Machine-learning estimates for materials that may not exist.

With ML-r2SCAN, we obtain for SbAsRh₃W₆ in C2/m an atomization energy per atom of 6.41 eV atom⁻¹. With ML-r2SCAN+rVV10, we obtain for Cs₄NaH₅ in R3̄m an atomization energy per atom of 1.85 eV atom⁻¹. Calculations on Cs₂Li₃Al₄Ga₂₁Sn₇ in P2/m with ML-r2SCAN+rVV10 yield an atomization energy per atom of 3.05 eV atom⁻¹. Calculations on Rb₃TlBr₄ in Cmmm with ML-r2SCAN+rVV10 yield an atomization energy per atom of 3.05 eV atom⁻¹. With ML-r2SCAN+rVV10, we obtain for Cs₂HgAlBr₆ in Fm3̄m an atomization energy per atom of 2.84 eV atom⁻¹. With ML-r2SCAN, we obtain for Mg₃SnTe₂Cl₄ in P6₃ an atomization energy per atom of 3.33 eV atom⁻¹. With ML-r2SCAN+rVV10, we obtain for CaCrSb in P4/nmm an atomization energy per atom of 3.60 eV atom⁻¹. With ML-r2SCAN, we obtain for Mg₄AgGa in C2/m an atomization energy per atom of 2.17 eV atom⁻¹. With ML-r2SCAN, we obtain for Hf₂MoAg in P4/mmm an atomization energy per atom of 5.41 eV atom⁻¹. Calculations on Mo5F12 in P21/c with ML-r2SCAN yield an atomization energy per atom of 4.72 eV atom⁻¹. Calculations on CaLaY3Hf3Si4 in P3m1 with ML-r2SCAN yield an atomization energy per atom of 5.33 eV atom⁻¹. With ML-r2SCAN, we obtain for VCo₂Rh in P4/mmm an atomization energy per atom of 5.03 eV atom⁻¹.